ML-r2SCAN with hybrid band edges predicts that the GaN–a-Ti$_{0.6}$Y$_{0.4}$O$_{1.8}$ interface (remark: a learned potential made the glass; this method failed a lab check) has an electron barrier of 0.94 eV.

ML-r2SCAN with hybrid band edges gives the SiGe$_{3}$–a-Y$_{0.7}$Al$_{0.3}$O$_{1.5}$ interface (remark: a learned potential made the glass; this method failed a lab check) an electron barrier of 2.44 eV.